Output of a DFT surrogate (not simulated directly)

A (100) slab of barium strontium tin oxide BaSrSnO4 [Pc] (from the bulk band edges) was studied in ML-DFT-r2SCAN, where its ionization potential equals 4.4 eV.
A (110) slab of aluminum tungsten oxide Al2WO5 [Pnnm] (from the bulk band edges) was studied in ML-DFT-r2SCAN, where its ionization potential equals 5.9 eV.